# Surrogate-model predictions

NaSn2SbCl8 [P2/m] by ML-r²SCAN+rVV10 => Young's modulus 19 GPa
Hf₃CuAl₂N [Fd-3m] by ML-r²SCAN => ε″ (interband, 0.5 eV) 57